Machine-learning estimates, not calculations

## Pt3Sn (111) on a ZrSi2 (001) (C49 structure) substrate
surrogate r2SCAN+rVV10 results
remark: this method has passed no lab check, and failed one on pairs that react
W_sep: 3.35 J/m2